Rough figures, taken from calculations and perturbed at random

According to approximate HSE06, an interstitial N atom complexed with substitutional S on the O site in monoclinic HfO2 (P21/c) (remark: S_O–N_i(+6) may not be converged; S_O–N_i(+5) can rearrange into a lower defect; S_O–N_i(+5) may not be converged; S_O–N_i can rearrange into a lower defect; a level of S_O–N_i may be missing) has an E_c − ε(6+/5+) of 5.2 eV. At the approximate HSE06 level, substitutional Al on the La site complexed with substitutional Al on the La site in hexagonal La2O3 (P-3m1) shows a binding energy E_b (E_F = E_v + E_g/2, positive if bound) of 0.42 eV. At the approximate r2SCAN level, Sn_i migration in bixbyite In2O3 (net charge +4) (remark: In r2SCAN a form with the displaced host atom further from the guest, or the host further rearranged, lies up to 0.9 eV below the lowest compact form; The r2SCAN search in 320 sites also met a path whose top is at only about 1.4 eV; The lowest form's or the saddle's largest moves, in the smaller cell and then in HSE06, add up to over 0.8 Å, so HSE06's value is less sure) shows a migration barrier in all three dimensions of 1.59 eV. At the approximate HSE06 level, C on Al's site next to a vacancy of Al in alpha-Al2O3 (R-3c) (remark: the host may rearrange around C_Al–v_Al(-7); C_Al–v_Al(-7) may not be converged; the host may rearrange around C_Al(-3); v_Al can rearrange into a lower defect) shows a binding energy E_b (C_Al[3-] + V_Al[3-] + e⁻ -> (C_Al-V_Al)[7-], positive if bound) of -1.14 eV. According to approximate HSE06, an interstitial Li atom complexed with substitutional C on the O site in β-Ga2O3 (C2/m) (remark: the host may rearrange around C_O–Li_i(+3); the host may rearrange around C_O(+2)) has a binding energy E_b (C_O[2+] + Li_i[+] -> (C_O-Li_i)[3+], positive if bound) of -0.45 eV. According to approximate HSE06, As on B's site next to Si on B's site in cubic BAs (F-43m) has an ε(3+/2+) − E_v of 0.43 eV. At the approximate HSE06 level, substitutional Sc on the Ga site complexed with substitutional O on the N site in GaN shows a binding energy E_b (n-type limit, E_F = E_c, positive if bound) of 0.36 eV. At the approximate HSE06 level, Au on Si's site next to interstitial H in diamond cubic Si (Fd-3m) shows a binding energy E_b (Au_Si[-] + H_i[-] -> (Au_Si-H_i)[2-], positive if bound) of 1.25 eV.